Machine-learning estimates, not calculations

ML-r2SCAN+rVV10 run on LaZn (110)/Hf3AlN (021) interface finished: interface separation energy = 2.5 J/m2
ML-r2SCAN+rVV10 run on indium (101)/molybdenum (111) interface finished: interface separation energy = 3.1 J/m2
ML-r2SCAN+rVV10 run on Fm-3m Pt(111) on F-43m CdS(111)A (remark: this method failed a lab check: work of separation) finished: interface separation energy = 1.9 J/m2
ML-r2SCAN+rVV10 run on La3TaO7 (100)/rhombohedral lanthanum aluminate (01-12) interface finished: interface separation energy = 2.9 J/m2
ML-r2SCAN+rVV10 run on hafnium pentatelluride (021)/Y3Ge4 (001) interface finished: interface separation energy = 1.3 J/m2
ML-r2SCAN+rVV10 run on titanium nitride (100)/Ni3Sn4 (100) interface finished: interface separation energy = 2.1 J/m2
ML-r2SCAN+rVV10 run on P6/mmm ThNi2(10-11) on Fm-3m TaC(100) finished: interface separation energy = 2.5 J/m2
ML-r2SCAN+rVV10 run on platinum (001) on top of N-terminated tantalum nitride (10−12) (tungsten carbide type) (remark: this method has passed no lab check, and failed one on pairs that react) finished: work of interfacial separation per unit area = 2.6 J/m2
ML-r2SCAN+rVV10 run on cobalt (0001) on top of rutile-structured magnesium fluoride (101) (remark: this method failed a lab check: a work of adhesion's change between two substrates) finished: work of interfacial separation per unit area = 0.6 J/m2
ML-r2SCAN+rVV10 run on zirconium monogermanide (110)/LaNi2 (100) interface finished: interface separation energy = 2.7 J/m2
ML-r2SCAN+rVV10 run on Hf5Al3N (10-10)/Nb2Se3 (10-1) interface finished: interface separation energy = 1.4 J/m2
ML-r2SCAN+rVV10 run on Fd-3m LaRu2(110) on Pbam Bi2Al4O9(010) (remark: this method failed a lab check: work of separation) finished: interface separation energy = 2.5 J/m2
ML-r2SCAN+rVV10 run on aluminum (111) on top of titanium disilicide (010) (C54 type) (remark: this method has passed no lab check, and failed one on pairs that react) finished: work of interfacial separation per unit area = 2.3 J/m2
ML-r2SCAN+rVV10 run on I4/mcm TiSb2(110) on C2/c Nb2O5(100) (remark: this method failed a lab check: work of separation) finished: interface separation energy = 1.1 J/m2
ML-r2SCAN+rVV10 run on Nb5Se4 (100)/aluminum arsenide (110) interface (remark: this method failed a lab check: work of separation) finished: interface separation energy = 0.4 J/m2
ML-r2SCAN+rVV10 run on RbYS2 (0001)/RbNdS2 (0001) interface finished: interface separation energy = 1.1 J/m2
ML-r2SCAN+rVV10 run on Fd-3m LuRh2(110) on P4/mmm MnIr(112) finished: interface separation energy = 4.6 J/m2
ML-r2SCAN+rVV10 run on lead (111) on top of Ti-terminated 312 MAX-structured titanium aluminum carbide 312 (0001) (remark: this method has passed no lab check, and failed one on pairs that react) finished: work of interfacial separation per unit area = 2.7 J/m2
ML-r2SCAN+rVV10 run on gold (110)/cubic strontium zirconate (110) interface (remark: this method failed a lab check: work of separation) finished: interface separation energy = 1.1 J/m2
ML-r2SCAN+rVV10 run on Pt3Sn (111) on top of rock salt-structured magnesium oxide (110) (remark: this method failed a lab check: a work of adhesion's change between two substrates) finished: work of interfacial separation per unit area = 1.8 J/m2
ML-r2SCAN+rVV10 run on FeCo (110)/tantalum tetratelluride (100) interface finished: interface separation energy = 1.4 J/m2
ML-r2SCAN+rVV10 run on nickel germanide (011)/niobium (110) interface finished: interface separation energy = 3.4 J/m2
ML-r2SCAN+rVV10 run on Mo3Ga (110)/t-HfO2 (100) interface (remark: this method failed a lab check: work of separation) finished: interface separation energy = 2.2 J/m2
ML-r2SCAN+rVV10 run on niobium arsenide (103)/trigonal lanthanum oxide (0001) interface (remark: this method failed a lab check: work of separation) finished: interface separation energy = 1.4 J/m2